Estimated by a model fitted to DFT

When ZnCN₂ (100) on top of Pb₂ZrTiO₆ (100) [perovskite (110)] is calculated with ML-r²SCAN+rVV10, the work of separation is 1.03 J/m².
When Im-3m Cr(110) on Pm-3m RbAu(100) is calculated with ML-r²SCAN+rVV10 (remark: this method failed a lab check: work of separation), the work of separation is 1.54 J/m².
When fcc Co (110) on top of TaS₃ (101̄) is calculated with ML-r²SCAN+rVV10, the work of separation is 2.06 J/m².
When LaZn (110) on top of Pm (0001) is calculated with ML-r²SCAN+rVV10, the work of separation is 2.05 J/m².